Calculated results with some random noise added

approximate HSE06 predicts that substitutional Sr on the Hf sublattice beside Si on the Hf site in Hf0.5Zr0.5O2 in hafnia's polar orthorhombic form, with Hf and Zr in alternate (001) planes (remark: the host may rearrange around Si_Hf–Sr_Hf(0)) has a binding energy for all-neutral constituents of 1.81 eV.